| formula | space group | case | functional | remark | charge-state transition level (+/0) referenced to the VBM [eV] |
|---|---|---|---|---|---|
| MgHgS2 | I-42d | S vacancy | ML-r2SCAN with HSE06 band edges | further charges may be stable | 1.40 |